Rough figures, taken from calculations and perturbed at random

Calculations on the Sc_{Mg}-Sc_{Mg} complex in MgO with approximate HSE yield an E_bind for Sc_{Mg}[0] + Sc_{Mg}[0] -> (Sc_{Mg}–Sc_{Mg})[0] (positive = bound) of 0.73 eV. Calculations on O on C's site next to Sc on Si's site in 4H-SiC (P63mc) with approximate HSE yield an E_bind for O_{C}[+1] + Sc_{Si}[-1] -> (O_{C}–Sc_{Si})[0] (positive = bound) of 1.79 eV.